Q: What does ML-r²SCAN give for LaVN3 (#12)?
A: The r2SCAN electronic dielectric constant is 10.6.

Q: What does ML-r²SCAN give for LiAl3P2Se2 (#115)?
A: The r2SCAN electronic dielectric constant is 5.79.

Q: What does ML-HSE06, on the structure from r2SCAN+rVV10 give for In2GeSe5 (#64)?
A: The HSE06 electronic dielectric constant is 6.76.

Task: estimate the ML-r²SCAN result for Sm2VO4(PO4) (#119).
Answer: electronic dielectric constant 3.53

Task: estimate the ML-HSE06 result for CuMgBr4·4H2O (#2).
Answer: electronic dielectric constant 3.02

Q: What does ML-r²SCAN give for Li2Bi2SO4 (#60)?
A: The electronic dielectric constant is 4.95.

Task: estimate the ML-r2SCAN and r2SCAN+rVV10 result for BaSr2Ca2S5 (#71).
Answer: electronic dielectric constant 4.47

Task: estimate the ML-r2SCAN+U and HSE06 result for orthorhombic bismuth chromite.
Answer: electronic dielectric constant 6.56

Task: estimate the ML-r²SCAN result for MgSnO3 (R-3).
Answer: r2SCAN electronic dielectric constant 3.57

Task: estimate the ML-HSE06 result for BaSr2Ti2H14 (I4/mmm).
Answer: electronic dielectric constant 4.63

Task: estimate the ML-r2SCAN+rVV10 and HSE06 result for Cr4Si2O7Cl2 (#7).
Answer: electronic dielectric constant 3.33

Q: What does ML-r2SCANh give for GdTiNbO6 (Fdd2)?
A: The electronic dielectric constant is 4.70.

Task: estimate the ML-HSE06 result for SRO (SrRuO3) (#12).
Answer: electronic dielectric constant 6.04

Task: estimate the ML-r2SCAN+U and HSE06 result for Sr2GdNi2MoWO12 (#2).
Answer: electronic dielectric constant 5.30

Task: estimate the ML-r²SCAN result for Ba6La3Hg3BiSe15 (Pnma).
Answer: electronic dielectric constant 6.96

Q: What does ML-r²SCAN give for BAl3N4 (#6)?
A: The electronic dielectric constant is 4.39.

Q: What does ML-r2SCAN+U and HSE06 give for NaCo2F5 (#63)?
A: The electronic dielectric constant is 2.12.

Q: What does ML-r²SCAN give for Co3Sn2BiSb2P4O24 (P1)?
A: The electronic dielectric constant is 3.71.

Q: What does ML-r2SCAN and r2SCAN+rVV10 give for C24H20NCs (#121)?
A: The electronic dielectric constant is 2.80.

Q: What does ML-r²SCAN give for Th4Cu6Sn3Se16 (#62)?
A: The r2SCAN electronic dielectric constant is 11.6.

Task: estimate the ML-r²SCAN result for LiBeAgGeS4 (#82).
Answer: electronic dielectric constant 5.49

Q: What does ML-r²SCAN give for GSO (gadolinium oxyorthosilicate)?
A: The electronic dielectric constant is 3.69.

Task: estimate the ML-r²SCAN result for Lu2Hf3N6 (#12).
Answer: r2SCAN electronic dielectric constant 8.7

Q: What does ML-HSE06 give for BaVWO6 (C2)?
A: The electronic dielectric constant is 4.02.